Approximate values from a learned model (not calculations):

1. cubic platinum dialuminide (space group #225): ML-revTPSS ΔEf -0.89 eV/atom
2. cubic BaF2(111)/ε-GaSe(0001) interface, fit 2: ML-r²SCAN+rVV10 with HSE06 band edges band offset VBM(BaF2) − VBM(GaSe) -3.58 eV